Estimates for ideal, clean interfaces

Pnma IrGe (011) on a P4$_2$/mnm TaO$_2$ (110) substrate | surrogate r2SCAN+rVV10 | separation work 1.29 J m⁻²
P-4m2 HgCdTe$_2$ (001) [zincblende (100)] on a P4$_2$/mnm CoF$_2$ (100) substrate | surrogate r2SCAN+rVV10 | separation work 0.4 J m⁻²
Pnma BaBr$_2$ (100) on a Pm-3m Na$_3$OCl (100) substrate | surrogate r2SCAN+rVV10 | separation work 0.71 J m⁻²
Fd-3m MgCu$_2$ (100) on an I4/mcm Nb$_5$Si$_3$ (100) substrate | surrogate r2SCAN+rVV10 | separation work 3.2 J m⁻²
Fm-3m Pd (111) on a Pm-3m NiAl (111) substrate | surrogate r2SCAN+rVV10 | separation work 4.26 J m⁻²
I4/mmm TaNi2(112) on P63/mmc Ru(0001) | surrogate r2SCAN+rVV10 | separation work 4.84 J m⁻²
Pm-3m ZrRu (110) on a Cmc2$_1$ HfGeTe$_4$ (010) substrate | surrogate r2SCAN+rVV10 (remark: this method failed a lab check: work of separation) | separation work 1.8 J m⁻²
Cmcm Hf$_3$AlN (010) on a Fddd TiSi$_2$ (010) substrate | surrogate r2SCAN+rVV10 | separation work 3.79 J m⁻²
Pm-3m TbMg(100) on Pna21 MgGeN2(100) | surrogate r2SCAN+rVV10 (remark: this method failed a lab check: work of separation) | separation work 2.79 J m⁻²
Fm-3m CoSi2(111) on P63/mmc BaAgSb(0001) | surrogate r2SCAN+rVV10 (remark: this method failed a lab check: work of separation) | separation work 0.88 J m⁻²
P4$_1$2$_1$2 Ti$_5$Si$_4$ (100) on a Pnma SrGd$_2$O$_4$ (100) substrate | surrogate r2SCAN+rVV10 (remark: this method failed a lab check: work of separation) | separation work 1.96 J m⁻²
P63/mmc Os(10-11) on Imm2 SrSi6N8(010) | surrogate r2SCAN+rVV10 (remark: this method failed a lab check: work of separation) | separation work 2.9 J m⁻²
Fm-3m YH$_2$ (111) on a Fm-3m ZrO$_2$ (111) substrate | surrogate r2SCAN+rVV10 (remark: this method failed a lab check: work of separation) | separation work 1.95 J m⁻²
P42/mnm V8N(100) on I4/mmm Y2BiO2(103) | surrogate r2SCAN+rVV10 | separation work 2.61 J m⁻²
Pnnm CuSe$_2$ (010) on a P6$_3$/mmc BaAgSb (10-10) substrate | surrogate r2SCAN+rVV10 (remark: this method failed a lab check: work of separation) | separation work 0.96 J m⁻²
Fm-3m SnTe (100) on a F-43m GaAs (100) substrate | surrogate r2SCAN+rVV10 | separation work 0.68 J m⁻²
P-6m2 ZrTe (10-10) on a P-6m2 MoC (10-10) substrate | surrogate r2SCAN+rVV10 | separation work 0.65 J m⁻²
Cmcm YSi (010) on a Fm-3m Pb (100) substrate | surrogate r2SCAN+rVV10 | separation work 1.38 J m⁻²
Fm-3m Cu (111) on a P4/mmm Ba$_2$Nb$_5$O$_9$ (001) substrate | surrogate r2SCAN+rVV10 | separation work 1.35 J m⁻²
P63/mmc AlTi4N3(0001) on P42/nmc HfO2(100) | surrogate r2SCAN+rVV10 (remark: this method failed a lab check: work of separation) | separation work 2.55 J m⁻²
I4/mcm Co$_2$B (211) on a Fm-3m La (100) substrate | surrogate r2SCAN+rVV10 | separation work 3.78 J m⁻²
I4$_1$/a BaWO$_4$ (112) on a P2$_1$/c Bi$_2$O$_3$ (10-1) substrate | surrogate r2SCAN+rVV10 | separation work 0.45 J m⁻²
I-42d AgAlTe$_2$ (101) on a R-3m Bi$_2$Te$_3$ (0001) substrate | surrogate r2SCAN+rVV10 | separation work 0.2 J m⁻²
Be(0001) on MoC(10−11) (tungsten carbide structure) | surrogate r2SCAN+rVV10 (remark: this method has passed no lab check, and failed one on pairs that react) | ideal work of separation (W$_{sep}$) 3.95 J m⁻²